{"formula": "CaAgAuMg2", "sg": "Imm2", "xc": "ML-DFT-r2SCAN", "resistivity × MFP along the best axis [×10⁻¹⁶ Ω m²]": 11.1}
{"formula": "RhPtZn2", "sg": "Pmmn", "xc": "ML-DFT-r2SCAN", "resistivity × MFP along the best axis [×10⁻¹⁶ Ω m²]": 11.8}
{"formula": "Ba3Al2Sn3", "sg": "Cmcm, orthorhombic", "xc": "ML-DFT-r2SCAN", "resistivity × MFP along the best axis [×10⁻¹⁶ Ω m²]": 65.1}
{"formula": "NiCu4Ir4", "sg": "I4/mmm, tetragonal", "xc": "ML-DFT-r2SCAN", "resistivity × MFP along the best axis [×10⁻¹⁶ Ω m²]": 8.6}
{"formula": "Ti4PtGa", "sg": "C222, orthorhombic", "xc": "ML-DFT-r2SCAN", "resistivity × MFP along the best axis [×10⁻¹⁶ Ω m²]": 13.3}
{"formula": "Mg9InIr2", "sg": "P4/mbm, tetragonal", "xc": "ML-DFT-r2SCAN", "resistivity × MFP along the best axis [×10⁻¹⁶ Ω m²]": 14.5}
{"formula": "Sr2Sn4Ti3Al", "sg": "P-4m2", "xc": "ML-DFT-r2SCAN", "resistivity × MFP along the best axis [×10⁻¹⁶ Ω m²]": 34.8}
{"formula": "Ta3PdAg", "sg": "I4mm, tetragonal", "xc": "ML-DFT-r2SCAN", "resistivity × MFP along the best axis [×10⁻¹⁶ Ω m²]": 11.1}
{"formula": "ordered Ho3NbSi0.5Ge1.5Au4", "sg": "P4_2/mnm, tetragonal", "xc": "ML-DFT-r2SCAN", "resistivity × MFP along the best axis [×10⁻¹⁶ Ω m²]": 23.9}
{"formula": "Cu2Ag3Ga4", "sg": "P-3m1, trigonal", "xc": "ML-DFT-r2SCAN", "resistivity × MFP along the best axis [×10⁻¹⁶ Ω m²]": 9.5}
{"formula": "La2PdAg", "sg": "P4mm, tetragonal", "xc": "ML-DFT-r2SCAN", "resistivity × MFP along the best axis [×10⁻¹⁶ Ω m²]": 13.5}
{"formula": "Y2ScTiN", "sg": "P4/mmm", "xc": "ML-DFT-r2SCAN", "resistivity × MFP along the best axis [×10⁻¹⁶ Ω m²]": 29.2}